Estimates for ideal, clean interfaces

Calculations on P6/mmm ThNi2(10-10) on F-43m InSb(110) with ML-estimated r²SCAN+rVV10 (remark: this method failed a lab check: work of separation) yield a separation work of 2.67 J/m^2. With ML-estimated r²SCAN+rVV10, we obtain for P-4m2 AlInP2(100) [zincblende (110)] on Immm Sr2PdO3(001) a separation work of 0.94 J/m^2. Calculations on Pm-3m TbZn(100) on F-43m CuI(110) with ML-estimated r²SCAN+rVV10 (remark: this method failed a lab check: work of separation) yield a separation work of 1.83 J/m^2. Calculations on P2/c InNbO4(110) on F-43m TaRuSb(110) with ML-estimated r²SCAN+rVV10 yield a separation work of 1.7 J/m^2. Calculations on BiTi₈O₇(010) (Cmmm)/SrCaGe(101) (Pnma) with ML-estimated r²SCAN+rVV10 (remark: this method failed a lab check: work of separation) yield a separation work of 1.17 J/m^2. With ML-estimated r²SCAN+rVV10, we obtain for YF₃(010) (Pnma)/CrSi₂(101̄0) (P6₂22) a separation work of 0.88 J/m^2. Calculations on TaNi₃(010) (Pmmn)/Cu(110) (Fm3̄m) with ML-estimated r²SCAN+rVV10 yield a separation work of 4.16 J/m^2. Calculations on P6/mmm YB2(10-10) on Pm-3m FeCo(110) with ML-estimated r²SCAN+rVV10 yield a separation work of 5.06 J/m^2. With ML-estimated r²SCAN+rVV10, we obtain for a Ga(010)/lithium niobate-structured LiNbO₃(112̄0) stack (remark: this method failed a lab check: a work of adhesion's change between two substrates) an ideal work of separation (W_sep) of 0.75 J/m^2. With ML-estimated r²SCAN+rVV10, we obtain for ZrGe(001) (Pnma)/Ca₄As₂O(101) (I4/mmm) (remark: this method failed a lab check: work of separation) a separation work of 1.31 J/m^2. With ML-estimated r²SCAN+rVV10, we obtain for PaAs₂(001) (P4/nmm)/MnIr(101) (P4/mmm) a separation work of 2.75 J/m^2. Calculations on HfB₂(101̄1) (P6/mmm)/ZnSe₂(110) (Pa3̄) with ML-estimated r²SCAN+rVV10 (remark: this method failed a lab check: work of separation) yield a separation work of 2.11 J/m^2. Calculations on a Cr(110)/Ta-ended aluminium diboride-structured TaB₂(0001) stack with ML-estimated r²SCAN+rVV10 (remark: this method has passed no lab check, and failed one on pairs that react) yield an ideal work of separation (W_sep) of 5.01 J/m^2. Calculations on a Cr(110)/spinel-structured MgAl₂O₄(001) stack with ML-estimated r²SCAN+rVV10 (remark: this method failed a lab check: a work of adhesion's change between two substrates) yield an ideal work of separation (W_sep) of 1.31 J/m^2. With ML-estimated r²SCAN+rVV10, we obtain for P4/mbm V3B2(100) on Im-3m Na(100) a separation work of 1.55 J/m^2. Calculations on SrZnO₂(001) (Pnma)/ScAl₃N₄(010) (Cm) [wurtzite (11-20)] with ML-estimated r²SCAN+rVV10 yield a separation work of 1.78 J/m^2.